Machine-learning estimates, not calculations

| compound | symmetry | system | functional | remark | result |
|---|---|---|---|---|---|
| bixbyite indium oxide | - | Mg_In–O_i center | estimated HSE06 hybrid DFT | shallow levels aren't counted | (+/0) donor level above the valence band 1.21 eV |
| low quartz (silica) | - | Cu_i–K_i center | estimated HSE06 hybrid DFT | shallow levels aren't counted | (0/2−) transition level above the valence band 7.54 eV |
| monoclinic HfO2 | P21/c | Fe on Hf's site next to Te on O's site | ML-HSE06 hybrid DFT | shallow levels aren't counted | (+/−) transition level above the valence band 2.37 eV |
| cubic cadmium telluride | - | Hf_Cd–Nb_Cd center | estimated HSE06 hybrid DFT | shallow levels aren't counted | (3+/2+) triple donor level above the valence band 0.84 eV |
| cubic BAs | F-43m | F on As's site next to interstitial H | ML-HSE06 hybrid DFT | shallow levels aren't counted | (0/−) acceptor level above the valence band 1.35 eV |
| silicon-I | - | Cu_i–Mn_i center | surrogate HSE06 hybrid DFT | shallow levels aren't counted | (2+/+) double donor level above the valence band 0.52 eV |
| zincblende gallium arsenide | - | Al_Ga–Nb_Ga center | estimated HSE06 hybrid DFT | shallow levels aren't counted | (+/0) donor level above the valence band 0.7 eV |
| 2H-molybdenum disulfide | - | Ba_Mo–Se_S center | ML-HSE06 hybrid DFT | shallow levels aren't counted | (−/2−) double acceptor level above the valence band 0.82 eV |
| C | Fd-3m | O on C's site next to interstitial Ni | ML-HSE06 hybrid DFT | shallow levels aren't counted | (0/−) acceptor level above the valence band 3.43 eV |
| h-boron nitride | - | La_B–Si_B center | ML-predicted HSE06 hybrid DFT | shallow levels aren't counted | (+/0) donor level above the valence band 3.32 eV |
| wurtzite GaN | P63mc | F on N's site next to La on Ga's site | ML-HSE06 hybrid DFT | shallow levels aren't counted | (2+/0) transition level above the valence band 2.5 eV |
| zircon-type hafnium silicate | - | Ga_Hf–Ni_i center | ML-estimated HSE06 hybrid DFT | shallow levels aren't counted | (+/0) donor level above the valence band 3.03 eV |
| monoclinic IGZO | P2/m | Re_Ga–Y_In center, alloy in an ordered configuration | ML-estimated HSE06 hybrid DFT | shallow levels aren't counted | (4+/3+) transition level above the valence band 1.24 eV |
| 2H-aluminum nitride | - | Ga_N–Y_Al center | surrogate HSE06 hybrid DFT | shallow levels aren't counted | (0/−) acceptor level above the valence band 3.6 eV |
| alpha-alumina | R-3c | As_O–Y_Al center | estimated HSE06 hybrid DFT | shallow levels aren't counted | (+/0) donor level above the valence band 2.9 eV |
| 4H-silicon carbide | - | complex of a Sc atom occupying a Si lattice site and a vanadium atom occupying a C lattice site | ML-predicted HSE06 hybrid DFT | shallow levels aren't counted | (0/−) acceptor level above the valence band 2.52 eV |
| hexagonal La2O3 | P-3m1 | Si on La's site next to Ta on La's site | ML-predicted HSE06 hybrid DFT | shallow levels aren't counted | (+/−) transition level above the valence band 4.64 eV |
| alpha-germanium | - | B_Ge–N_i center | estimated HSE06 hybrid DFT | shallow levels aren't counted | (0/−) acceptor level above the valence band 0.69 eV |
| CuAu-type InGaAs2 | - | Fe_Ga–Hf_In center, alloy in an ordered configuration | ML-HSE06 hybrid DFT | shallow levels aren't counted | (+/0) donor level above the valence band 0.11 eV |
| α-quartz GeO2 | P3121 | Ga on Ge's site next to Mg on Ge's site | ML-predicted HSE06 hybrid DFT | shallow levels aren't counted | (2−/3−) triple acceptor level above the valence band 4.26 eV |
| monoclinic ZrO2 | P21/c | Lu on Zr's site next to Ta on Zr's site | ML-HSE06 hybrid DFT | shallow levels aren't counted | (0/−) acceptor level above the valence band 4.76 eV |
| β-Si3N4 | P63/m | Ta on Si's site next to interstitial C | ML-estimated HSE06 hybrid DFT | shallow levels aren't counted | (0/−) acceptor level above the valence band 3.15 eV |
| MgO | Fm-3m | Cl on O's site next to interstitial F | ML-estimated HSE06 hybrid DFT | shallow levels aren't counted | (+/0) donor level above the valence band 0.68 eV |
| ceria (CeO2) | Fm-3m | Ca_Ce–Na_Ce center | ML-predicted HSE06 hybrid DFT | shallow levels aren't counted | (0/−) acceptor level above the valence band 0.89 eV |
| fluorite calcium fluoride | - | S_F–Cu_i center | ML-predicted HSE06 hybrid DFT | shallow levels aren't counted | (6+/5+) transition level above the valence band 0.33 eV |
| monoclinic HZO | Pc | Ba_Hf–Y_Zr center, alloy in an ordered configuration | ML-estimated HSE06 hybrid DFT | shallow levels aren't counted | (0/−) acceptor level above the valence band 0.89 eV |
| wurtzite ZnO | P63mc | Nb on Zn's site next to interstitial Cu | ML-estimated HSE06 hybrid DFT | shallow levels aren't counted | (5+/4+) transition level above the valence band 0.05 eV |